These calculated values have been blurred a little, so none is exact

Q: What does approximate HSE06 give for the Mg-on-Hf substitution and substitutional Sc on the Hf site on neighbouring sites in ferroelectric orthorhombic HfO2 (remark: the host may rearrange around Mg_Hf(0))?
A: The neutral-state association energy is 1.29 eV.

Task: estimate the approximate HSE06 result for Be at a site normally held by Ga next to the N_O substitutional defect in β-Ga2O3 (C2/m) (remark: Be_Ga–N_O(+2) has rearranged away from the named sites; the host may rearrange around Be_Ga–N_O(+2); Be_Ga–N_O(+1) is lower with its parts further apart).
Answer: +2/+1 charge-state transition energy above the VBM 2.14 eV

Q: What does approximate HSE06 give for As_Si–V_Si pair in the 0 charge state in 3C-SiC (unpaired electrons: 1)?
A: The kinetic barrier to long-range diffusion (in all three dimensions) is 4.32 eV.

Q: What does approximate r2SCAN give for Mo migration by the interstitial mechanism in Al2O3 (R-3c) (corundum, charge +2, unpaired electrons: 2) (remark: 1 of the search's elastic bands or relaxations gave no result, which could hide a lower path)?
A: The hopping barrier for long-range diffusion (along [0 0 1]) is 4.2 eV.